# Learned estimates of DFT results

Task: estimate the ML-r²SCAN result for a PtGe(0001) slab in P6_3/mmc.
Answer: adsorption energy of H by r2SCAN -0.26 eV

Q: What does ML-r²SCAN give for Ca4In3GaPd4 in Pbcm?
A: The shear modulus is 25.6 GPa.

Q: What does ML-r²SCAN give for PbIr4Te3 in R-3m?
A: The formation energy is 0.07 eV per atom.

Q: What does ML-r²SCAN give for LaBi(BO3)2 in R-3?
A: The static dielectric constant is 24.4.